Approximate values from a learned model for real and hypothetical materials.

At the ML-HSE06 level, the Mg_{Al} defect in Al2O3 (R-3c) (remark: further charges may be stable) shows a (0/−) CTL above the VBM of 0.69 eV.

According to ML-r²SCAN with HSE06 band edges, the K_{Ba} defect in NaBaFe5O9 (P21/c) (remark: further charges may be stable) has a (0/−) CTL above the VBM of 0.92 eV.

At the ML-HSE06 level, the N_{Te} defect in kesterite-type Cu2ZnGeTe4 (remark: further charges may be stable) shows a (0/−) CTL above the VBM of 0.04 eV.

According to ML-HSE06, the Sn_{Sb} defect in valentinite (Sb2O3) (remark: further charges may be stable) has a (0/−) CTL above the VBM of 0.82 eV.